# Learned estimates of DFT results for materials that may not exist

## C₅H₁₀ClN₃ (P2₁/c, No. 14)
ML-r²SCAN+rVV10 results
hole eff. mass: 7.1 m_0

## Na8Ta2C2I6N2O7 (Pnma)
ML-DFT (r2SCAN) results
hole eff. mass: 4.8 m_0

## Mg₂VN₃ (Cmcm, No. 63)
ML-DFT (r2SCAN) results
hole eff. mass: 0.79 m_0

## Na₂LiNpCl₆ (R3, No. 146)
ML-r²SCAN+rVV10 results
hole eff. mass: 41 m_0

## K₃OH (Pnma, No. 62)
ML-r²SCAN+rVV10 results
hole eff. mass: 11.7 m_0

## C₆H₆AgFO₃Se (P2₁/c, No. 14)
ML-r²SCAN+rVV10 results
hole eff. mass: 4.2 m_0

## C₉H₁₀ClNO₅S (P1̄, No. 2)
ML-r²SCAN+rVV10 results
hole eff. mass: 9.2 m_0

## Ca₄Mn₂O₇ (Cmce, No. 64)
ML-r²SCAN+U results
hole eff. mass: 3.4 m_0

## La₇Lu₅Nb₄O₂₈ (Pm, No. 6)
ML-DFT (r2SCAN) results
hole eff. mass: 4.7 m_0

## K₃H₂I₃ (P1, No. 1)
ML-r²SCAN+rVV10 results
hole eff. mass: 4.0 m_0

## BiGeSbO₅ (Cc, No. 9)
ML-r²SCAN+rVV10 results
hole eff. mass: 2.54 m_0

## Cs₂Li₁₂Fe₇Se₈S₇ (C2/m, No. 12)
ML-DFT (r2SCAN) results
hole eff. mass: 9.4 m_0

## Mg₂InGa₂Si₃O₁₂F (P2₁/m, No. 11)
ML-r²SCAN, averaged at 300 K, over all directions results
⟨mh*⟩: 6.4 m_0

## Sr₂Zn₂TeP₂ (Pc, No. 7)
ML-DFT (r2SCAN) results
hole eff. mass: 0.51 m_0

## MgHfSe₃ (R3̄, No. 148)
ML-DFT (r2SCAN) results
hole eff. mass: 0.64 m_0

## Cs3NaCu2PtF12 (P21/c)
ML-DFT (r2SCAN) results
hole eff. mass: 24.5 m_0

## AgCoS₂ (P6₃/mmc, No. 194)
ML-DFT (r2SCAN) results
hole eff. mass: 1.99 m_0

## lutetium oxyhydroxide (P2₁/m, No. 11)
ML-DFT (r2SCAN) results
hole eff. mass: 1.53 m_0

## Ca₄Nb₂AlCoO₁₂ (C2/c, No. 15)
ML-r²SCAN+U results
hole eff. mass: 4.1 m_0

## TiH2Br3 (C2/c)
ML-r²SCAN+U+rVV10 results
hole eff. mass: 6.4 m_0

## Rb7NbAs4 (Pmn21)
ML-DFT (r2SCAN) results
hole eff. mass: 4.8 m_0

## ordered Zr₀.₅Ti₀.₅Br₃ (P1̄, No. 2)
ML-r²SCAN+U+rVV10 results
hole eff. mass: 11.8 m_0

## MgInGeAs₃ (Cm, No. 8)
ML-HSE06 + spin-orbit coupling results
hole eff. mass: 0.36 m_0

## Se3Mo(PO4)6 (P1)
ML-r²SCAN+U results
hole eff. mass: 14.5 m_0